Learned estimates of DFT results for possibly hypothetical materials (not first-principles results):

1. bilayer of Mn₂Te₃: ML-r2SCAN+rVV10 (remark: this method failed a lab check) work of adhesion 0.47 J/m2
2. Rb₂₄Cr₇O₂₄(AsO₄) (space group P1): ML-r2SCAN meta-GGA estimated band gap 0.4 eV
3. TaGa2Ge2 (space group Pn-3m): ML-r2SCAN meta-GGA G 22 GPa
4. LaReSi₄ (space group F4̄3m): ML-r2SCAN meta-GGA plasma energy ħω_p 2.1 eV
5. Ca₂ScSi₄As₃(112) slab (space group P4̄m2): ML-r2SCAN meta-GGA work function φ 3.9 eV
6. strontium metaniobate (SrNb₂O₆) (space group Cm): ML-r2SCAN meta-GGA estimated band gap 2.8 eV
7. Li3GeS3 (space group P21/c), (001) surface: ML-r2SCAN+rVV10 ionisation energy 5.6 eV
8. cubic BeS(110) grown on cubic TaN(100): ML-r2SCAN+rVV10 (remark: this method failed a lab check) interfacial work of separation 1.0 J/m2
9. Co₆₂Nb₅B₃₃ glass (at.%): ML-r2SCAN meta-GGA (remark: a learned potential made the glass) mass density 8.0 g/cm3
10. Cs₉K₂₁Ba₃HgSb₁₄ (space group P3̄m1): ML-r2SCAN meta-GGA G 9 GPa
11. Ba₂Sr₄Fe₃Au₂ (space group P4mm): ML-r2SCAN meta-GGA formation energy from the elements -0.1 eV/atom
12. ZrIrIn (space group P6̄2m): ML-r2SCAN meta-GGA estimated band gap 0.0 eV